VCoP [F4̄3m, cubic] was studied in ML-PBEsol with spin–orbit coupling, where its bulk resistivity at room temperature equals 103 μΩ cm.

Br and O on each other's sites in Cu₂(AsO₄)Br [C2/c, monoclinic] (charge: 0) was studied in ML-DFT-r2SCAN, where its antisite pair formation energy (nearby sites) equals 3.46 eV.